| Crystal | Space group | Case | Theory | Result |
|---|---|---|---|---|
| SnCoLa2O6 | P2_1/c, no. 14 | - | ML-r2SCAN+U | hole effective mass 3.3 m_0 |
| GaCa6N5 | P6_3/mcm, no. 193 | - | ML-DFT (r2SCAN) | hole effective mass 3.4 m_0 |
| Pb3ClF6 | P1, no. 1 | - | ML-r2SCAN+U | hole effective mass 4.5 m_0 |
| Ga32O47Se | C2, no. 5 | carriers: holes | ML-HSE06 with spin-orbit coupling where it matters, averaged at 300 K, over all directions | average hole effective mass (HSE06) 8.8 m_0 |
| TiAlZnO4 | Imma, no. 74 | - | ML-r2SCAN+U | hole effective mass 6.0 m_0 |
| H11C14O4F | C2/m, no. 12 | - | ML-r2SCAN+rVV10 | hole effective mass 6.6 m_0 |
| Rb4Hf2VBr10F7 | P1 | - | ML-r2SCAN+rVV10 | hole effective mass 2.66 m_0 |
| PtBe5 | F-43m | - | ML-DFT (r2SCAN) | hole effective mass 0.259 m_0 |
| Sr5La3O9Cl | C222_1, no. 20 | - | ML-DFT (r2SCAN) | hole effective mass 2.63 m_0 |
| RbFe2HSe4O12 | P2, no. 3 | - | ML-r2SCAN+U | hole effective mass 6.5 m_0 |
| HgLu2O4 | C2/m, no. 12 | - | ML-DFT (r2SCAN) | hole effective mass 2.82 m_0 |
| TiTb2S5 | Pnma, no. 62 | - | ML-DFT (r2SCAN) | hole effective mass 0.68 m_0 |
| Sn6CuScCeK3Se15 | P4_2mc, no. 105 | - | ML-DFT (r2SCAN) | hole effective mass 9.1 m_0 |
| CaHCl2 | C2/m, no. 12 | - | ML-r2SCAN+rVV10 | hole effective mass 3.3 m_0 |
| InNa3Cs2O4 | P2_1/c, no. 14 | - | ML-DFT (r2SCAN) | hole effective mass 10.0 m_0 |
| MnRbI3 | R-3m, no. 166 | - | ML-r2SCAN+U+rVV10 | hole effective mass 1.89 m_0 |